Surrogate-model predictions

{"compound": "GaN", "system": "C–Lu complex (C_Ga–Lu_Ga)", "method": "estimated DFT-HSE06", "binding energy (positive if they attract) (C_Ga(+1) + Lu_Ga(0) → C_Ga–Lu_Ga(+1)) [eV]": 0.54}
{"compound": "4H-SiC", "space_group": "P63mc", "system": "N on Si's site next to interstitial Cu", "method": "ML-predicted DFT-HSE06", "binding energy (positive if they attract) (N_Si(+1) + Cu_i(+1) → N_Si–Cu_i(+2)) [eV]": 0.23}
{"compound": "α-Al2O3", "system": "Fe–Mn complex (Fe_Al–Mn_i)", "method": "ML-estimated DFT-HSE06", "binding energy (positive if they attract) (between neutral defects) [eV]": 2.68}
{"compound": "monoclinic HfO2", "space_group": "P21/c", "system": "K on Hf's site next to a vacancy of O", "method": "ML-predicted DFT-HSE06", "binding energy (positive if they attract) (K_Hf(-3) + v_O(0) → K_Hf–v_O(-3)) [eV]": 0.72}
{"compound": "β-Ga2O3", "system": "vacancy–Ga complex (V_O–Ga_i)", "method": "estimated DFT-HSE06", "binding energy (positive if they attract) (Fermi level at mid-gap) [eV]": -0.23}
{"compound": "HfZrO4", "space_group": "Pc", "system": "In on Hf's site next to Ti on Hf's site, an ordered alloy", "method": "ML-predicted DFT-HSE06", "binding energy (positive if they attract) (In_Hf(-1) + Ti_Hf(-2) → In_Hf–Ti_Hf(-3)) [eV]": -0.24}
{"compound": "baddeleyite (ZrO2)", "system": "Na–W complex (Na_Zr–W_Zr)", "method": "ML-DFT-HSE06", "binding energy (positive if they attract) (Fermi level at the conduction band's bottom) [eV]": -0.25}
{"compound": "zircon-type HfSiO4", "system": "Ti–W complex (Ti_Hf–W_Si)", "method": "surrogate DFT-HSE06", "binding energy (positive if they attract) (Ti_Hf(0) + W_Si(+2) → Ti_Hf–W_Si(+2)) [eV]": 0.17}